Properties predicted by machine learning (not simulated directly).

1. CuCrO4 [Cmcm]: ML-r2SCAN+U hydrostatic bulk modulus 63 GPa
2. monoclinic Be₂Ge₂As₃P [C2]: ML-r²SCAN largest shear d 2.26 pC/N